Estimates for ideal, clean interfaces

ML-estimated r2SCAN+rVV10 gives the titanium disilicide (111) [Fddd]/cubic TmAu(100) interface a separation work of 2.9 J m⁻².
ML-estimated r2SCAN+rVV10 predicts that the cubic Ni3Ge(100)/cubic Cu3Au(100) interface has a separation work of 4.3 J m⁻².
ML-estimated r2SCAN+rVV10 predicts that the B2 TmTl(111)/hexagonal aluminum diboride (0001) interface has a separation work of 2.82 J m⁻².
ML-estimated r2SCAN+rVV10 predicts that I41/amd MoB(001) on Fm-3m NaH(100) (remark: this method failed a lab check: work of separation) has a separation work of 0.95 J m⁻².
ML-estimated r2SCAN+rVV10 gives the rhodium(111)–δ-MoN-type molybdenum mononitride (0001) interface (remark: this method has passed no lab check, and failed one on pairs that react) an ideal work of separation (W_sep) of 3.53 J m⁻².
ML-estimated r2SCAN+rVV10 gives the fcc copper(111)/cubic copper(I) bromide (110) interface (remark: this method failed a lab check: work of separation) a separation work of 0.99 J m⁻².
ML-estimated r2SCAN+rVV10 predicts that P213 PtAl(110) on P212121 Ag2GeO3(001) (remark: this method failed a lab check: work of separation) has a separation work of 2.87 J m⁻².
ML-estimated r2SCAN+rVV10 gives the face-centered cubic gold(111)/orthorhombic germanium difluoride (101) interface (remark: this method failed a lab check: work of separation) a separation work of 0.56 J m⁻².